formula & space group & theory & modulus of rigidity (G) [GPa] \\
\hline
hexagonal Mn$_{3}$Be$_{2}$Te$_{3}$Pd$_{4}$ & P6$_{3}$/mmc & ML-r²SCAN & 25.1 \\
tetragonal Mo$_{4}$Nb$_{3}$ & I4/mmm & ML-r²SCAN & 94 \\
monoclinic Ta$_{2}$Sn$_{3}$Cu$_{2}$O$_{13}$ & P2$_{1}$/c & ML-r²SCAN & 94 \\
monoclinic NiTcCu$_{3}$O$_{6}$ & Cc & ML-r2SCAN+U & 35.4 \\